Learned estimates of DFT results for known or invented materials

When Pt4Se3S3 (P21212) is calculated with ML-r²SCAN, the bulk modulus is 86 GPa.
When amorphous Ta42Sn39Ga19 oxide is calculated with ML-r²SCAN+rVV10 (remark: a learned potential made the glass), the mass density is 6.94 g/cm^3.